Estimated by a model fitted to DFT

RuAl(110) covered by AlB2-type YSi$_{2}$(11$\bar{2}$0) by estimated r2SCAN+rVV10 -> work of separation 3.4 J/m²
W$_{5}$Si$_{3}$(110) covered by Ru(0001) by estimated r2SCAN+rVV10 -> work of separation 5 J/m²
BAs(111)A covered by ZrGe(001) by estimated r2SCAN+rVV10 (remark: this method failed a lab check: work of separation) -> work of separation 1.9 J/m²
Au(111) covered by Ir(110) by estimated r2SCAN+rVV10 -> work of separation 3.3 J/m²
Os(0001) on TaSi2(0001) (C40 structure) by estimated r2SCAN+rVV10 (remark: this method has passed no lab check, and failed one on pairs that react) -> work of separation 4.8 J/m²
Tl(10$\bar{1}$0) covered by Co$_{2}$Si(100) by estimated r2SCAN+rVV10 -> work of separation 2.3 J/m²
RhSi(100) covered by CuAl$_{2}$(101) by estimated r2SCAN+rVV10 -> work of separation 2.8 J/m²
AgCd$_{2}$GaS$_{4}$(010) covered by Sr$_{2}$NI(0001) by estimated r2SCAN+rVV10 -> work of separation 0.3 J/m²
tetragonal HfO$_{2}$(100) covered by Ni$_{3}$S$_{2}$(10$\bar{1}$1) by estimated r2SCAN+rVV10 (remark: this method failed a lab check: work of separation) -> work of separation 0.8 J/m²
LaBi(100) covered by LaPb$_{3}$(110) by estimated r2SCAN+rVV10 -> work of separation 1 J/m²
HfGeO$_{4}$(112) covered by hexagonal CdS(10$\bar{1}$0) by estimated r2SCAN+rVV10 -> work of separation 0.6 J/m²
Fm-3m Pt(100) on Fm-3m Rh(111) by estimated r2SCAN+rVV10 -> work of separation 4.5 J/m²